compound & symmetry & method & electron effective mass along c [m_e] \\
\hline
PbAg$_{2}$K$_{4}$Fr$_{2}$Cl$_{10}$ & Cmc2$_{1}$, #36 & ML-r2SCAN+rVV10 & 1.62 \\
AlCdAsS & R$\bar{3}$m, #166 & ML-r2SCAN+rVV10 & 0.264 \\
NpPtO$_{4}$ & R$\bar{3}$m, #166 & ML-r2SCAN & 3.7 \\
V$_{2}$MoO$_{8}$ & Pnma, #62 & ML-r2SCAN & 2.39 \\